Properties predicted by machine learning for materials that may not exist (not calculations)

Compound	Space group	System	Theory	E_vac − EF [eV]
(100) HoRh2Ga2 surface	P4/nmm	-	ML-DFT (r2SCAN)	4.18
Li2PtSi3	P63/mmc	(10-10) surface	ML-DFT (r2SCAN)	3.89